Throughout this document, values are a machine-learned model's estimates of what the named functional would produce, not calculations or measurements. Some random noise has been added.

As for the complex formed by a tungsten-on-germanium substitution and a boron-on-germanium substitution (WGe–BGe) in zinc-blende GeSi (an ordered alloy), the binding energy (positive if they attract) (between neutral defects) with ML-HSE06 comes out at about 0.1 eV.
Checked the ML-HSE06 binding energy (neutral pair from neutral constituents, > 0 is attractive) for hydrogen on a lattice site adjacent to rhenium on a lattice site in Si and got about 2.42 eV.
The ML-r2SCAN value of the segregation energy for one Ge atom in place of a host Si atom where TiB meets Si(110) (remark: an idealized interface) is about -0.1 eV.
For a pair made of a substitutional Bi impurity at the O site and a substitutional C impurity at the O site in θ-Al₂O₃, the binding energy (positive if they attract) (between neutral defects) expected from ML-HSE06 is 0.96 eV.
With ML-HSE06, the E_bind (positive if bound) for neutral defects for a pair made of a Zn interstitial and As incorporated on the O sublattice (Zn_{i}–As_{O}) in hafnon (HfSiO4) is 4.5 eV.
We report the ML-r2SCAN segregation energy (dopant energy at the best interface site minus that inside the semiconductor) for the Pd_i defect at the buried interface of Mg2La (relaxed from COD 2206344)-covered Si(111) (remark: an idealized interface) as -2.06 eV.
ML-HSE06 puts the capture energy (drop in energy on adding one neutral interstitial to the neutral cluster) for one Nb atom in an interstitial position held at the dopant-decorated vacancy N3V in diamond-cubic Ge at 4.0 eV.
The ML-r2SCAN value of the interfacial dopant segregation energy for B on the Si sublattice at an interface site in the TiNi2Ga (relaxed from COD 1522461)/Si(001) stack (remark: an idealized interface) is -1.14 eV.
Estimated E_bind (neutral defects, isolated defects minus complex) for a defect pair of an interstitial H atom and an interstitial Zn atom in 2H-WSe₂ (ML-HSE06): about 1.01 eV.
With exchange and correlation described by ML-HSE06, the binding energy (positive if they attract) (between neutral defects) for the (N_i–Pt_i) defect complex in ceria (CeO2) is about 3.3 eV.
For germanium containing interstitial Zr attached to a vacancy decorated with one As on adjacent substitutional sites, the attachment energy (one extra neutral interstitial joining a neutral cluster, positive if bound) expected from ML-HSE06 is about 2.7 eV.
In ML-r2SCAN+rVV10, the relaxed work of adhesion associated with a layer of Mo(110) on a substrate of ZrN(110) (rock salt type) with 1.00 ML of B sandwiched between them (remark: this method has passed no lab check, and failed one on pairs that react) is 4.32 J/m².
At the ML-r2SCAN level, the interfacial segregation energy (energy at the preferred interface site, taking the semiconductor interior as zero) for a single Na interstitial at the interface between ZrGe2 and SiGe(110) (remark: an idealized interface) is about -1.2 eV.
The ML-HSE06 binding energy for neutral pair from neutral constituents (isolated defects minus complex) for Cr on Si's site next to interstitial H in zinc-blende SiGe (F-43m, an ordered alloy) is about 2.19 eV.
According to ML-HSE06, the E_bind (positive = bound) for neutral pair from neutral constituents for the Cu_Ge–V_Ge center in germanium equals 0.76 eV.
For an extra Al atom on the monolayer as a nearest neighbour of a single P atom replacing Se in monolayer WSe2, the ML-HSE06 defect binding energy (pair and separate parts all uncharged, positive means bound) is 2.15 eV.
